Formula & Symmetry & Theory & Result \\
\hline
tetragonal Ba$_2$Ni$_4$ZnSb$_3$ & P-4m2 & ML-r²SCAN & product of electrical resistivity ρ and carrier mean free path λ 18 ×10⁻¹⁶ Ω m² \\
tetragonal Ba$_2$Ir$_3$CuAs$_4$ & P-4m2 & ML-r²SCAN & interband ε$_2$ at 0.75 eV 37 \\
triclinic Li$_2$GaCu$_4$S$_{10}$ & P1 & ML-r²SCAN & product of electrical resistivity ρ and carrier mean free path λ 44 ×10⁻¹⁶ Ω m² \\
trigonal KTlMgF$_6$ & P312 & ML-r²SCAN shifted to the HSE06 gap & birefringence at 589 nm 0.03 \\
rhombohedral Cs$_2$Hf(BS$_3$)$_2$ & R-3m & ML-r²SCAN & ab-plane effective electron mass 0.5 m₀ \\
orthorhombic Mg$_3$Zr$_2$MnSn$_2$S$_9$ & Cmc2$_1$ & ML-r²SCAN & average phonon frequency ⟨ω⟩ 197 cm-1 \\
tetragonal PdGaCu$_6$ & P4/mmm & ML-r²SCAN & transverse acoustic velocity 2.3 km/s \\
trigonal Mn$_3$TeCl$_7$ & P3m1 & ML-r²SCAN+rVV10 & hole DOS effective mass 7 m₀ \\
tetragonal ZnSn$_8$Ir$_2$Rh$_4$ & I-4m2 & ML-r²SCAN & reflectivity at the dip wavelength 44 % \\
PdNi4P2 & R-3m & ML-r²SCAN & interband ε$_2$ at 3 eV 10 \\
Ba2Nb & P63mc & ML-r²SCAN+rVV10 & absorption cross section per unit volume of a small sphere in water from 700 to 1350 nm 7.4 μm²/μm³ \\
hexagonal Zr$_3$RhPd$_2$In$_3$ & P-62m & ML-r²SCAN & CIE 1976 lightness 79 \\